These notes report only estimates from a machine-learned model of what the named methods would give, not calculations or measurements. Some random noise has been added.

Within the ML-estimated hybrid DFT (HSE06) approximation, the binding energy (positive if they attract) (between neutral defects) for P on N's site next to interstitial Zn in wurtzite AlN (P63mc) takes the value 1.17 eV.
The ML-estimated hybrid DFT (HSE06) prediction for the binding energy of the complex (positive = bound) for neutral pair from neutral constituents of the Ta_{Ge}–Hf_{i} complex in Ge (germanium) is 1.4 eV.
According to ML-estimated DFT (r2SCAN), the interfacial work of separation for Al(001) deposited over N at a coverage of 1/3 ML on HfC(110) (rock salt type) (remark: not checked against measurements) equals 2.8 J m⁻².
The E_bind for neutral pair from neutral constituents (positive = bound) for the N–Na complex (N_C–Naᵢ) in 3C-silicon carbide (F-43m), according to ML-estimated hybrid DFT (HSE06), is 1.31 eV.
At the ML-estimated hybrid DFT (HSE06) level, the pair binding energy (energy of the isolated neutral defects minus that of the neutral pair) for single-layer WS2 with an added Au atom on top of the layer sitting right next to an adsorbed W atom is about 2.1 eV.
At the ML-estimated DFT (r2SCAN) level, the solute segregation energy (energy with the dopant at its preferred interface site less that with it in the semiconductor) for C on a host lattice site where VGe2 (CrSi2 type) meets Ge(110) (remark: an idealized interface) is about -0.4 eV.
Within ML-estimated DFT (r2SCAN), the impurity-modified work of separation for Sn(100) on Li2O(111) (antifluorite type) with H at a coverage of 0.92 ML trapped beneath the film (remark: not checked against measurements) comes to 0.0 J m⁻².
With exchange and correlation described by ML-estimated r2SCAN+rVV10, the relaxed work of separation for Mo(110) on Ru-terminated RuSi(111) (caesium chloride type) with 5.1e14 Cr atoms per square centimetre trapped beneath the film (remark: this method has passed no lab check, and failed one on pairs that react) is 5.09 J m⁻².
The ML-estimated hybrid DFT (HSE06) binding energy (positive if they attract) (between neutral defects) for the C–Ga complex (C_Si–Ga_Si) in zinc-blende SiGe (ordered alloy phase) is 0.3 eV.
Going by ML-estimated hybrid DFT (HSE06), the E_bind (> 0 is attractive) for neutral pair from neutral constituents for In on Ge's site next to interstitial Nb in zinc-blende SiGe (F-43m, an ordered alloy) should be 1.3 eV.
Turning to an interface holding 0.67 ML of S between Cr(110) and TiB(101) (FeB type) (remark: this method has passed no lab check, and failed one on pairs that react), the ML-estimated r2SCAN+rVV10 separation energy per unit area (after relaxation, impurity kept on the side that minimizes the energy) amounts to about 1.4 J m⁻².
The table lists the ML-estimated DFT (r2SCAN) dopant segregation energy (best interface site relative to the semiconductor interior, negative if the interface is preferred) for the Al interstitial at the TaV2 (relaxed from COD 1527465)/Si(110) interface (remark: an idealized interface) as -3.36 eV.
The predicted binding energy (positive if they attract) (between neutral defects) for a Ga vacancy defect complexed with a Be-on-Ga substitution in zinc blende gallium antimonide, using ML-estimated hybrid DFT (HSE06), is 0.5 eV.
The short answer is that the ML-estimated DFT (r2SCAN) bulk-to-interface segregation energy for one Sb atom in place of a host Si atom where Ta2C (relaxed from COD 8101059) meets Si(100) (remark: an idealized interface) is -0.54 eV.
Turning to the Te_Si substitutional defect in the interfacial region of Hf5Ge3 (Mn5Si3 type)/SiGe(110) (remark: an idealized interface), the ML-estimated DFT (r2SCAN) best-site segregation energy amounts to -1.65 eV.
